Machine-learning estimates, not calculations

At the ML-r2SCAN+rVV10 level, titanium(0001) on top of hafnium disilicide (111) (C49 structure) (remark: this method has passed no lab check, and failed one on pairs that react) shows a work of separation of 4.3 J/m².
According to ML-r2SCAN+rVV10, a film of trigonal Sb2Te(0001) on trigonal discandium carbide (0001) has a work of separation of 2 J/m².
According to ML-r2SCAN+rVV10, a film of hexagonal molybdenum diselenide (0001) on cubic rubidium bromide (100) has a work of separation of 0.2 J/m².
According to ML-r2SCAN+rVV10, a film of tetragonal yttrium disilicide (103) on cubic barium oxide (100) (remark: this method failed a lab check: work of separation) has a work of separation of 0.9 J/m².
According to ML-r2SCAN+rVV10, a film of hexagonal close-packed osmium(0001) on cubic Ta3Al2C(110) has a work of separation of 4.9 J/m².
According to ML-r2SCAN+rVV10, a film of face-centered cubic gold(110) on cubic gallium arsenide (111)B (remark: this method failed a lab check: work of separation) has a work of separation of 1.9 J/m².
According to ML-r2SCAN+rVV10, a film of hexagonal manganese telluride (10-10) on cubic barium sulfide (100) has a work of separation of 0.3 J/m².
At the ML-r2SCAN+rVV10 level, Pm-3n W(110) on Pnma Sr3SiO(100) (remark: this method failed a lab check: work of separation) shows a work of separation of 2.3 J/m².
According to ML-r2SCAN+rVV10, a film of α-Ti3AlC2(0001) on rhombohedral cadmium chloride (0001) (remark: this method failed a lab check: work of separation) has a work of separation of 2.1 J/m².
According to ML-r2SCAN+rVV10, AgMg(110) on Ta2O5(100) (B-type pentoxide structure) (remark: this method failed a lab check: a work of adhesion's change between two substrates) has a work of separation of 1.1 J/m².
According to ML-r2SCAN+rVV10, Fm-3m K2Pt(110) on Pnma NdGaO3(100) has a work of separation of 1.2 J/m².
According to ML-r2SCAN+rVV10, a film of body-centered cubic vanadium(110) on tetragonal strontium molybdate (112) (remark: this method failed a lab check: work of separation) has a work of separation of 2.6 J/m².